Properties predicted by machine learning for known or invented materials:

Mg7In2Ge8P10Pd3 (Pmm2) / ML-DFT-r2SCAN / DOS(EF): 0.143 per eV per atom